Rough figures, taken from calculations and perturbed at random

Task: estimate the approximate r2SCAN result for Ga-site Zn with an adjacent Ga vacancy carrying total charge -4 in β-Ga2O3 (remark: The guest and the vacancy have formal charges of one sign, so they may repel, and be kept together only by the definition).
Answer: rate-limiting migration barrier (along [0 0 1]) 2.25 eV

Q: What does approximate HSE06 give for interstitial B carrying total charge +1 in WSe2 (P63/mmc) (bulk 2H)?
A: The activation energy for migration (within the (0 0 1) plane) is 1.35 eV.

Task: estimate the approximate DFT (r2SCAN) result for vacancy-mediated vanadium diffusion on the Ta sublattice in bcc tantalum (Im-3m).
Answer: migration barrier in all three dimensions 1.37 eV

Q: What does approximate r2SCAN give for substitutional Ca on the Sc sublattice diffusing with a Sc vacancy, q = -4 in bixbyite Sc2O3 (remark: The guest and the vacancy have formal charges of one sign, so they may repel, and be kept together only by the definition)?
A: The migration barrier (in all three dimensions) is 2.22 eV.

Task: estimate the approximate r2SCAN result for F_O bound to a nearest-neighbour O vacancy [+3] in monoclinic HfO2 (remark: The guest and the vacancy have formal charges of one sign, so they may repel, and be kept together only by the definition).
Answer: migration energy (within the (1 0 0) plane) 1.59 eV

Task: estimate the approximate r2SCAN result for vacancy-mediated Ga_Co (V_Co partner) in CoSi2 (Fm-3m) (fluorite-type).
Answer: migration barrier (in all three dimensions) 3.78 eV

Q: What does approximate HSE06 give for Au_int^-1 in diamond?
A: The migration enthalpy (in all three dimensions) is 7.35 eV.

Task: estimate the approximate HSE06 result for Ti migration by the interstitial mechanism in Si3N4 (P63/m) (β-phase, charge +2, unpaired electrons: 2).
Answer: diffusion barrier (along [0 0 1]) 0.43 eV

Task: estimate the approximate r2SCAN result for the +2 state of S on the As site paired with a As vacancy in AlAs (F-43m) (zinc-blende) (remark: The guest and the vacancy have formal charges of one sign, so they may repel, and be kept together only by the definition).
Answer: migration barrier (in all three dimensions) 2.23 eV

Task: estimate the approximate r2SCAN result for interstitial manganese diffusion in HfSiO4 (I41/amd) (zircon-type, charge +3, unpaired electrons: 4).
Answer: migration energy (along [0 0 1]) 1.04 eV

Task: estimate the approximate HSE06 result for migration of interstitial gold in Y2O3 (Ia-3) (bixbyite, charge -1).
Answer: activation energy for migration (in all three dimensions) 1.66 eV

Task: estimate the approximate r2SCAN result for the +4 state of interstitially diffusing W in crystalline InGaZnO4, with Ga and Zn ordered in rows (remark: In r2SCAN a form with the displaced host atom further from the guest, or the host further rearranged, lies up to 0.8 eV below the lowest compact form).
Answer: migration barrier (along [0 1 0]) 1.15 eV

Q: What does approximate r2SCAN give for the Sc_Zr–V_Zr complex carrying total charge -5 in monoclinic ZrO2 (remark: The guest and the vacancy have formal charges of one sign, so they may repel, and be kept together only by the definition)?
A: The hopping barrier for long-range diffusion (along [0 0 1]) is 2.18 eV.

Task: estimate the approximate r2SCAN result for Co migration by the vacancy mechanism in Nb (Im-3m) (bcc, on Nb's site, paired with a vacancy of Nb).
Answer: migration barrier (in all three dimensions) 1.4 eV

Q: What does approximate r2SCAN give for migration of interstitial gallium in Y3Al5O12 (Ia-3d) (garnet, charge +3)?
A: The kinetic barrier to long-range diffusion (in all three dimensions) is 1.05 eV.

Q: What does approximate HSE06 give for Na_i in charge state +1 in BN (P63/mmc) (hexagonal)?
A: The hopping barrier for long-range diffusion (within the (0 0 1) plane) is 0.47 eV.